ML estimates for known or invented materials (not simulated directly).

Compound, Theory, Remark, Result
1L WS₂ covered by amorphous In₂O₃, ML-r2SCAN with hybrid band edges, a learned potential made the glass; this method failed a lab check, CBO (In₂O₃ relative to WS₂) -1.35 eV
4H-SiC covered by amorphous LuTaO₄, ML-r2SCAN with hybrid band edges, a learned potential made the glass; this method failed a lab check, CBO (LuTaO₄ relative to 4H-SiC) 0.37 eV
Si covered by amorphous La₀.₈Y₀.₂O₁.₅, ML-r2SCAN with hybrid band edges, a learned potential made the glass; this method failed a lab check, CBO (La₀.₈Y₀.₂O₁.₅ relative to Si) 1.76 eV
4H-SiC covered by amorphous B₀.₆Ba₀.₄O₁.₃, ML-r2SCAN with hybrid band edges, a learned potential made the glass; this method failed a lab check, CBO (B₀.₆Ba₀.₄O₁.₃ relative to 4H-SiC) 0.99 eV
GaN covered by amorphous LaNdO₃, ML-r2SCAN with hybrid band edges, a learned potential made the glass; this method failed a lab check; 4f levels left out, CBO (LaNdO₃ relative to GaN) 1.52 eV
InAs covered by amorphous AlTaO₄, ML-r2SCAN with hybrid band edges, a learned potential made the glass; this method failed a lab check, CBO (AlTaO₄ relative to InAs) 3.11 eV
InGaP₂ covered by amorphous Hf₂La₂O₇, ML-r2SCAN with hybrid band edges, a learned potential made the glass; this method failed a lab check, CBO (Hf₂La₂O₇ relative to InGaP₂) 1.99 eV
4H-SiC covered by amorphous Al₀.₅Sc₀.₅Te₀.₉₁N₀.₃₉, ML-r2SCAN with hybrid band edges, a learned potential made the glass; this method failed a lab check, CBO (Al₀.₅Sc₀.₅Te₀.₉₁N₀.₃₉ relative to 4H-SiC) 0.36 eV